Gd2O3 [Pbcn], O vacancy / ML-r2SCAN with HSE06 band edges (remark: further charges may be stable) / transition level ε(0/+1) measured from the VBM: 4.1 eV
LaxBi1−xScO3 (x = 0.5)/SrTixGe1−xO3 (x = 0.75) interface on GdScO3(001) / an ML model of a dielectric-dependent hybrid with spin–orbit coupling (remark: this method failed a lab check) / electron barrier from La0.5Bi0.5ScO3 into SrTi0.75Ge0.25O3: -0.9 eV
iron phosphide (FeP4) [#14], substitutional O impurity at the P site, at the chemical potential limit most favorable to the defect / ML-r2SCAN with HSE06 band edges (remark: further charges may be stable) / midgap formation energy: 2.2 eV
calcium iridium germanide (CaIr3Ge2) [#12], (20-1)-oriented surface / ML-DFT-r2SCAN / work function Φ: 3.5 eV
V3Ir/CdZnTe2 (001) Schottky contact / ML-DFT-r2SCAN / γ_int: 1.6 J/m2
CrSi2-type Ge2Ta, pair of Ge_Ta and Ta_Ge antisite defects, charge: 0 / ML-DFT-r2SCAN / ΔE for site exchange of a nearby atom pair: 3.9 eV
HfNi on amorphous Al2O3 with 2 O/nm² between them / ML-DFT-r2SCAN (remark: a learned potential made the glass; this method failed a lab check) / effective gate work function φm,eff: 3.8 eV
intermetallic Y2In3Co [#166] / ML-DFT-r2SCAN / Drude plasma frequency: 2.7 eV
ZnTe (110) on a hexagonal BN (0001) substrate / ML-r2SCAN+rVV10 (remark: this method failed a lab check) / work of separation: 0.2 J/m2
MgBe3O4 [P63mc], Mg vacancy / ML-DFT-HSE06 (remark: further charges may be stable) / transition level ε(-1/0) measured from the VBM: 1.5 eV
barium zinc germanide (BaZnGe) [#194] / ML-DFT-r2SCAN / ρ(300 K): 80 μΩ cm
a-Ti0.76Zr0.16Sc0.08O1.96 / ML-r2SCAN+rVV10 (remark: a learned potential made the glass) / energy of formation ΔEf: -3.4 eV per atom
a-Te0.88B0.12O1.94 / ML-DFT-r2SCAN (remark: a learned potential made the glass) / ε(0): 22
ordered CuGa0.5Al1.5 [#194] / ML-DFT-r2SCAN / Drude plasma frequency: 6.7 eV
GaInOSeSi [#3], neutral Se-site vacancy, μ_Se at the Se-rich limit / ML-DFT-r2SCAN / defect formation enthalpy ΔHf: 2.9 eV
largely disordered Sr/a-HfSiO4 stack / ML-DFT-r2SCAN (remark: a learned potential made the glass; this method failed a lab check) / effective gate work function φm,eff: 3.6 eV